Estimated by a model fitted to DFT

Crystal, Theory, Remark, W_sep [J m-2]
I4/mmm MoSi2(001) on P42/mnm ZnF2(100), ML-r²SCAN+rVV10, this method failed a lab check: work of separation, 1.65